Q: What does ML-r²SCAN+rVV10 give for CsRbSb10Te16 (P4/m, No. 83)?
A: The shear modulus is 13 GPa.

Task: estimate the ML-r²SCAN result for TiZrGd<sub>2</sub>O<sub>7</sub> (P3m1).
Answer: shear modulus 74 GPa

Task: estimate the ML-r²SCAN result for Mo<sub>2</sub>TaN<sub>3</sub> (P-6m2).
Answer: shear modulus 214 GPa

Q: What does ML-r²SCAN give for Ir<sub>5</sub>Co<sub>4</sub>Al<sub>7</sub>Zr<sub>3</sub> (P2/m)?
A: The shear modulus is 97 GPa.

Q: What does ML-r²SCAN+rVV10 give for Sr<sub>11</sub>SbI<sub>4</sub>Br<sub>15</sub> (C2)?
A: The shear modulus is 10 GPa.

Task: estimate the ML-r²SCAN result for MgYO3 (P21/c).
Answer: shear modulus 76 GPa

Task: estimate the ML-r²SCAN+rVV10 result for Cd<sub>3</sub>MgSr<sub>2</sub>S<sub>6</sub> (P1).
Answer: shear modulus 21 GPa

Q: What does ML-r²SCAN give for Al<sub>3</sub>Ir<sub>2</sub>NiZrSc<sub>2</sub> (Amm2)?
A: The shear modulus is 48 GPa.